In place of calculations or measurements, all entries below give a machine-learned model's estimate of what the named method would yield. Some random noise has been added.

For a system consisting of the Re(0001)/anti-anatase-type Mo₂N(001) stack with titanium at a dose of 5.5e14 cm^-2 between the layers (remark: not checked against measurements), the ML-DFT-r2SCAN relaxed work of separation is about 2.8 J/m².
As for the a-HfO₁.₂₂N₀.₅₂/SiGe(001) heterointerface hosting the niobium interstitial (remark: an idealized interface; a learned potential made the glass), the segregation energy per dopant atom with ML-DFT-r2SCAN comes out at -1.4 eV.
Question: For arsenic on the Si sublattice in the interfacial region of Ru/Si(110) (remark: an idealized interface), what is the segregation energy (minimum dopant energy over interface sites minus its energy within the semiconductor) in ML-DFT-r2SCAN? Answer: about -0.5 eV.
What does ML-DFT-HSE06 give for the E_b for neutral defects (positive means attraction) of Y on Zr's site next to interstitial Zr in monoclinic ZrO2 (P21/c)? 4.8 eV.
If you need the binding energy for neutral pair from neutral constituents (energy released on pairing) for rhenium on the silicon site adjacent to beryllium on the silicon site in zinc-blende SiGe (ordered arrangement of the alloy atoms), ML-DFT-HSE06 gives 0.55 eV.
Note that the ML-DFT-r2SCAN work of separation for Cu(111) on C40-type TaSi₂(0001) with nitrogen at 0.77 monolayer coverage trapped beneath the film (remark: not checked against measurements) is about 1.1 J/m².
What does ML-DFT-r2SCAN give for the interfacial segregation energy (energy at the preferred interface site, taking the semiconductor interior as zero) of antimony on the Si sublattice sitting between the LaGe film and the Si(110) surface (remark: an idealized interface)? -1.5 eV.
Result for the PdSi/Si(110) interface with the gallium-on-Si substitution (remark: an idealized interface), ML-DFT-r2SCAN level, segregation energy (dopant energy at the best interface site minus that inside the semiconductor): -1.0 eV.
The ML-DFT-HSE06 number for the complex binding energy for neutral defects (> 0 is attractive) of the Mo interstitial next to a substitutional Nb atom in germanium is 1.6 eV.
The ML-DFT-r2SCAN value of the work of separation (relaxed separated slabs minus the joined interface, per unit area, with the impurity on its preferred side) for the Co(0001)-on-rock salt-type LiF(001) interface carrying 0.42 ML of silicon (remark: not checked against measurements) is about 0.4 J/m².
Modelling a pair made of an interstitial platinum atom and a bromine substitutional on germanium in zinc-blende Si0.5Ge0.5 (atomically ordered alloy) with ML-DFT-HSE06, one finds that the binding energy for neutral defects (positive = bound) is 2.2 eV.
At the ML-DFT-r2SCAN level, the segregation energy (negative when the best interface site is more stable than a site inside the semiconductor) for carbon at an interstitial site at the plane of contact between NiGe (MnP type) and Ge(111) (remark: an idealized interface) is -1.7 eV.
The ML-DFT-HSE06 result for the pair binding energy (neutral pair from neutral constituents, > 0 is attractive) of the La–Pt complex (La_{Ge}–Pt_{i}) in diamond-cubic germanium (Fd-3m, no. 227) is 2.07 eV.
ML-DFT-r2SCAN predicts the relaxed work of separation (impurity left on the energetically preferred surface) for the TiN(001)/sinoite-type Si₂N₂O(110) stack with 0.50 ML of chlorine between the layers (remark: not checked against measurements) to be about 0.4 J/m².
